| formula | theory | remark | formation energy per atom (E_form) [eV/atom] |
|---|---|---|---|
| amorphous Nb₂O₅-PbO-SiO₂ (32.5 mol% Nb₂O₅ and 23.8 mol% SiO₂, balance PbO) | ML-r²SCAN+rVV10 | a learned potential made the glass | -2.56 |